Learned estimates of DFT results for materials that may not exist

1. MgS0.125Se0.5625Te0.3125/In0.875Ga0.125As0.8125P0.1875 on InP(110): ML-HSE06 + spin-orbit coupling (remark: this method failed a lab check) conduction band offset Ec(second layer) − Ec(first layer) -1.13 eV
2. In0.125Ga0.875P/Al0.25Ga0.75P on In0.1875Ga0.8125P(001): ML-HSE06 + spin-orbit coupling (remark: this method failed a lab check) conduction band offset Ec(second layer) − Ec(first layer) -0.19 eV
3. InP/In0.6875Ga0.3125As0.6875P0.3125 on Sn(110): ML-HSE06 + spin-orbit coupling (remark: this method failed a lab check) conduction band offset Ec(second layer) − Ec(first layer) -0.28 eV
4. SiGe (Ge fraction 0.75)/SiGe (Ge fraction 0.53125) heterostructure, strained to Si0.5Ge0.5 (001): ML-HSE06 + spin-orbit coupling (remark: this method failed a lab check) conduction band offset Ec(second layer) − Ec(first layer) -0.13 eV
5. In0.5Al0.0625Ga0.4375As/Hg0.125Mg0.875S0.5625Se0.4375 heterostructure, strained to InP (001): ML-HSE06 + spin-orbit coupling (remark: this method failed a lab check) conduction band offset Ec(second layer) − Ec(first layer) 0.57 eV
6. In0.125Al0.625Ga0.25As/In0.125Al0.5Ga0.375As heterostructure, strained to GaAs (001): ML-HSE06 + spin-orbit coupling (remark: this method failed a lab check) conduction band offset Ec(second layer) − Ec(first layer) 0.03 eV
7. Ge/Cd0.4375Mg0.5625S0.8125Se0.1875 heterostructure, strained to GaAs (110): ML-HSE06 + spin-orbit coupling (remark: this method failed a lab check) conduction band offset Ec(second layer) − Ec(first layer) -0.03 eV
8. In0.8125Ga0.1875As0.6875P0.3125/In0.375Ga0.625As0.875Sb0.125 heterostructure, strained to InP (001): ML-HSE06 + spin-orbit coupling (remark: this method failed a lab check) conduction band offset Ec(second layer) − Ec(first layer) 0.01 eV
9. InGaAs (In fraction 0.375)/GaPSb (Sb fraction 0.375) heterostructure, strained to GaAs (110): ML-HSE06 + spin-orbit coupling (remark: this method failed a lab check) conduction band offset Ec(second layer) − Ec(first layer) 0.56 eV
10. In0.75Ga0.25As0.9375P0.0625/InPSb (Sb fraction 0.125) heterostructure, strained to InP (001): ML-HSE06 + spin-orbit coupling (remark: this method failed a lab check) conduction band offset Ec(second layer) − Ec(first layer) 0.31 eV
11. In0.375Ga0.625As0.375Sb0.625/InGaAs (In fraction 0.8125) heterostructure, strained to InP (110): ML-HSE06 + spin-orbit coupling (remark: this method failed a lab check) conduction band offset Ec(second layer) − Ec(first layer) -0.52 eV
12. AlGaAs (Al fraction 0.625)/ZnTe heterostructure, strained to Ge (110): ML-HSE06 + spin-orbit coupling (remark: this method failed a lab check) conduction band offset Ec(second layer) − Ec(first layer) 0.14 eV